# A fitted model's guesses (not calculations)

When Sb$_2$TeI$_2$Cl$_2$ [F-43m] (at 300 K) is calculated with ML-r2SCAN+rVV10, the lattice thermal conductivity κ$_{pure}$ of isotopically pure material is 0.5 W/(m·K).
When Cs2NaInBi2 [Ibam] is calculated with ML-r2SCAN+rVV10, the Tr(κ$_L$)/3 of the isotopically pure material at 300 K (BTE, r2SCAN functional) is 1.0 W/(m·K).
When Cs$_2$DySc$_4$PO$_{10}$ [Cmc2$_1$] is calculated with ML-DFT-r2SCAN, the Tr(κ$_L$)/3 of the isotopically pure material at 300 K (BTE, r2SCAN functional) is 2.0 W/(m·K).
We ran ML-DFT-r2SCAN on Cu$_2$SbBSe$_4$ [I-4] (at 300 K) and found that its lattice thermal conductivity κ$_{pure}$ of isotopically pure material is 1.6 W/(m·K).
When Cs2Mg2O3 [C2/c] is calculated with ML-r2SCAN+rVV10, the Tr(κ$_L$)/3 of the isotopically pure material at 300 K (BTE, r2SCAN functional) is 2.6 W/(m·K).
We ran ML-DFT-r2SCAN on LiSi$_2$As$_3$ [Cc] (at 300 K) and found that its lattice thermal conductivity κ$_{pure}$ of isotopically pure material is 14 W/(m·K).
We ran ML-DFT-r2SCAN on AlTaWO$_7$ [P-1] and found that its Tr(κ$_L$)/3 of the isotopically pure material at 300 K (BTE, r2SCAN functional) is 6 W/(m·K).
We ran ML-DFT-r2SCAN on NaCO3 [C2/c] (at 300 K) and found that its lattice thermal conductivity κ$_{pure}$ of isotopically pure material is 1.6 W/(m·K).